Predictions of a model fitted to DFT for possibly hypothetical materials.

rhombohedral Mg3Zr2N4 in R-3m, rhombohedral / ML-r2SCAN / B0: 135 GPa